# Properties predicted by machine learning (not simulated directly)

Mn3CoMo2H6O6 (space group P2/c) was studied in ML-r2SCAN+U and HSE06, where its electronic part of the relative permittivity (εel) equals 4.66.
Within ML-HSE06 + SOC, Ge/Al0.25Ga0.75As0.375P0.625 (substrate: Ge(110)) (remark: this method failed a lab check) is found to have a CBO (Al0.25Ga0.75As0.375P0.625 relative to Ge) of 0.23 eV.
Within ML-r2SCAN meta-GGA, Ni and Ru on each other's sites in NiRuB (space group Pmma, No. 51) (charge: 0) is found to have a formation energy of a close antisite pair of 0.17 eV.
Within ML-r2SCAN+rVV10, Zn0.66Ge0.18W0.16O1.5 glass (remark: a learned potential made the glass) is found to have a Young's modulus of 73 GPa.
Within ML-r2SCAN+rVV10 with HSE06 band edges, Pt3Sn(111) on top of ZrO2(−111) (baddeleyite type) is found to have an electron injection barrier of 2.02 eV.
Within ML-r2SCAN+U and HSE06, SrMn2OsF13 (space group P-1, No. 2) is found to have a static dielectric constant ε0 of 6.8.
Ge0.62Si0.1Sb0.05S0.23 glass was studied in ML-r2SCAN with HSE06's shift (remark: a learned potential made the glass; this method failed a lab check), where its estimated Tauc gap equals 0.58 eV.
a Ta3BeB5(01-15) slab (space group R32, No. 155) was studied in ML-r2SCAN meta-GGA, where its surface energy σ equals 2.39 J/m².
Within ML-r2SCAN on a learned potential's paths, Ge_i diffusion in MnGe2 (space group Fm-3m, No. 225) (path: the easiest) is found to have a diffusion barrier of 0.31 eV.
Within ML-r2SCAN+rVV10 with HSE06 band edges, the Ge_Sb defect in RbSb2 (space group C2/m, No. 12) (remark: further charges may be stable) is found to have a charge-state transition level (−1/0) referenced to the VBM of 0.14 eV.
ML SnS/Sb(0001) was studied in ML-r2SCAN+rVV10 with HSE06 band edges (remark: this method failed a lab check), where its electron injection barrier equals 1.09 eV.
Within ML-r2SCAN+rVV10, amorphous Si85N10H5 at 2.334 g/cm³ (remark: a learned potential made the glass) is found to have a Young's modulus of 117 GPa.
Within ML-r2SCAN with HSE06 band edges, Mg on Al's site in GaAl3N4 (space group Pmn21) (in the growth that favours it most) (remark: further charges may be stable) is found to have a formation energy ΔEf with the Fermi level at the center of the bandgap of 0.62 eV.
PbZn(OH)6 (space group R-3, No. 148) was studied in ML-r2SCAN meta-GGA, where its E_f equals -1.10 eV/atom.
an ordered Zn0.2Cd0.8O(210) slab (space group I-4, No. 82) was studied in ML-r2SCAN meta-GGA, where its ionization energy equals 5.74 eV.
Within ML-r2SCAN+U, tritin tetroxide (space group Cmmm, No. 65) (at a temperature of 300 K) is found to have a kL (no isotope scattering) of 10.6 W/(m K).
Within ML-r2SCAN+rVV10, Co5O6 (space group P21/c, No. 14) is found to have an isotope-pure κph at T = 300 K, averaged over directions (BTE, r2SCAN) of 16.9 W/(m K).
Within ML-r2SCAN+U, a (010)-oriented surface of Ag2NbO(As2O7) (space group P21/c, No. 14) (from the bulk band edges) is found to have an ionization energy of 6.00 eV.
amorphous Si42Y30Ta28 oxynitride with 29% N was studied in ML-r2SCAN meta-GGA (remark: a learned potential made the glass), where its estimated band gap including tail states equals 2.94 eV.
amorphous P1O0.91Sc0.39 on 4H-SiC was studied in ML-r2SCAN with hybrid band edges (remark: a learned potential made the glass; this method failed a lab check), where its electron barrier height equals 1.04 eV.
LaCd3Te3Se2 (space group Cc, No. 9) was studied in an ML model of an optimally tuned hybrid with spin-orbit coupling, where its estimated bandgap equals 1.19 eV.
monoclinic TaAs2(20-1) on CaFe2O4-type SrIn2O4(001), fit 3 was studied in ML-r2SCAN+rVV10 (remark: this method failed a lab check), where its W_sep equals 1.30 J/m².
Within ML-r2SCAN meta-GGA, amorphous Zr38N33Ta16Co13 (remark: a learned potential made the glass) is found to have a ρ of 8.63 g/cm^3.
C12H11IN2O (space group P-1, No. 2) was studied in ML-r2SCAN+rVV10, where its estimated bandgap equals 2.76 eV.